Machine-learning estimates, not calculations

When Pmmn RuB2(110) on I-42d CuInS2(101) is calculated with ML-predicted r²SCAN+rVV10 (remark: this method failed a lab check: work of separation), the work of separation is 1.54 J/m².